Q: What does ML-r2SCAN+rVV10 give for glassy Zr22Te19Se59 (remark: a learned potential made the glass)?
A: The density is 5.05 g/cm³.

Task: estimate the ML-DFT (r2SCAN) result for melt-quenched amorphous Mo62Ti23Cr15 (remark: a learned potential made the glass).
Answer: density 8.25 g/cm³

Task: estimate the ML-r2SCAN+rVV10 result for amorphous In58Zn35Mg7 oxide (remark: a learned potential made the glass).
Answer: density 6.32 g/cm³

Task: estimate the ML-DFT (r2SCAN) result for melt-quenched amorphous Fe71Zr5Si10B14 (remark: a learned potential made the glass).
Answer: density 7.03 g/cm³